Estimates for ideal, clean interfaces

Crystal, Method, Remark, Result
cubic ScN(100)/cubic InAs(100) junction, ML-estimated r2SCAN+rVV10, -, work of interfacial separation 0.92 J m⁻²
orthorhombic RuP2(001)/layered LiNbO2(0001) junction, ML-estimated r2SCAN+rVV10, -, work of interfacial separation 1.04 J m⁻²
cubic LaNi2(111)/cubic ThN(100) junction, ML-estimated r2SCAN+rVV10, -, work of interfacial separation 1.54 J m⁻²
hexagonal Y5Ge3(10-10)/wurtz-stannite AgCd2GaS4(010) junction, ML-estimated r2SCAN+rVV10, this method failed a lab check: work of separation, work of interfacial separation 2.29 J m⁻²
corundum-type In2O3(11−20) with a NiAl(110) overlayer, ML-estimated r2SCAN+rVV10, this method failed a lab check: a work of adhesion's change between two substrates, work of separation (WoS) 1.91 J m⁻²
tetragonal ZnSnP2(110)/orthorhombic Sb2Se3(101) junction, ML-estimated r2SCAN+rVV10, -, work of interfacial separation 0.51 J m⁻²
P6/mmm AlB2(10-12) on P63/mmc Ti(10-10), ML-estimated r2SCAN+rVV10, -, work of interfacial separation 5.47 J m⁻²
tetragonal Ti5Si4(001)/cubic KBr(100) junction, ML-estimated r2SCAN+rVV10, this method failed a lab check: work of separation, work of interfacial separation 0.88 J m⁻²
rutile-type RuO2(101)/cubic SrSe(100) junction, ML-estimated r2SCAN+rVV10, this method failed a lab check: work of separation, work of interfacial separation 1.06 J m⁻²
orthorhombic TiSi(001)/cubic HoTl(110) junction, ML-estimated r2SCAN+rVV10, -, work of interfacial separation 2.3 J m⁻²
cubic Cu3Au(100)/monoclinic CoGe(100) junction, ML-estimated r2SCAN+rVV10, -, work of interfacial separation 2.91 J m⁻²
I41/amd Sn(101) on Fm-3m RbH(100), ML-estimated r2SCAN+rVV10, this method failed a lab check: work of separation, work of interfacial separation 0.47 J m⁻²
trigonal Sc2C(0001)/tetragonal Nb4O5(201) junction, ML-estimated r2SCAN+rVV10, -, work of interfacial separation 3.1 J m⁻²
I4/mcm W2B(101) on Fd-3m LaRu2(100), ML-estimated r2SCAN+rVV10, -, work of interfacial separation 4.35 J m⁻²
Fm-3m ZrB12(111) on Fd-3m Si(100), ML-estimated r2SCAN+rVV10, this method failed a lab check: work of separation, work of interfacial separation 3.11 J m⁻²
P-3m1 Ti2O(01-11) on Fm-3m Pb(111), ML-estimated r2SCAN+rVV10, -, work of interfacial separation 1.72 J m⁻²
P6/mmm ScB2(10-11) on Pmmn Ag3Sn(001), ML-estimated r2SCAN+rVV10, -, work of interfacial separation 1.96 J m⁻²
orthorhombic InS(100)/hexagonal BN(0001) junction, ML-estimated r2SCAN+rVV10, -, work of interfacial separation 0.18 J m⁻²
rhombohedral Bi4Se3(0001)/α-Ti3AlC2(0001) junction, ML-estimated r2SCAN+rVV10, -, work of interfacial separation 3.07 J m⁻²
cubic SrTl(110)/cubic SrPd2(110) junction, ML-estimated r2SCAN+rVV10, -, work of interfacial separation 1.97 J m⁻²
hexagonal Re(10-10)/3C-Ag(110) junction, ML-estimated r2SCAN+rVV10, -, work of interfacial separation 2.99 J m⁻²
orthorhombic IrGe(001)/orthorhombic Ti3B4(001) junction, ML-estimated r2SCAN+rVV10, -, work of interfacial separation 3.91 J m⁻²
orthorhombic Ru2Si(100)/hexagonal YSi2(11-20) junction, ML-estimated r2SCAN+rVV10, -, work of interfacial separation 4.78 J m⁻²
cubic YSe(100)/chalcopyrite CuInTe2(001) junction, ML-estimated r2SCAN+rVV10, this method failed a lab check: work of separation, work of interfacial separation 1.14 J m⁻²
CoAl(110) on WO3(010) (monoclinic tungsten trioxide structure), ML-estimated r2SCAN+rVV10, this method failed a lab check: a work of adhesion's change between two substrates, work of separation (WoS) 1.03 J m⁻²
P-3m1 Ni2In3(0001) on Fm-3m La(111), ML-estimated r2SCAN+rVV10, -, work of interfacial separation 2.47 J m⁻²
Fm-3m LaS(100) on P6/mmm ThNi2(0001), ML-estimated r2SCAN+rVV10, -, work of interfacial separation 2.16 J m⁻²
Pm-3n V3Sb(110) on I4/mcm Zr2Ni(211), ML-estimated r2SCAN+rVV10, -, work of interfacial separation 4.39 J m⁻²
I4/mmm TaNi2(001) on R-3m Ti5Al2C3(0001), ML-estimated r2SCAN+rVV10, -, work of interfacial separation 4.83 J m⁻²
cubic Ti2C(100)/rhombohedral Ca2PI(10-14) junction, ML-estimated r2SCAN+rVV10, this method failed a lab check: work of separation, work of interfacial separation 1.03 J m⁻²
cubic HfW2(111)/hexagonal PrBr3(11-20) junction, ML-estimated r2SCAN+rVV10, this method failed a lab check: work of separation, work of interfacial separation 1.06 J m⁻²
hexagonal Pt2Ge(11-21)/cubic Pd3Sn(111) junction, ML-estimated r2SCAN+rVV10, -, work of interfacial separation 2.72 J m⁻²